Sr3Au4Sb4(101) slab in Immm, no. 71 / ML-r2SCAN meta-GGA / F adsorption energy (r2SCAN): -1.77 eV